## monoclinic SrAs$_{2}$F$_{8}$ in C2/m
ML-r2SCAN+rVV10 shifted to the HSE06 gap results
direct-transition absorption coefficient α(589 nm): 0.0 per μm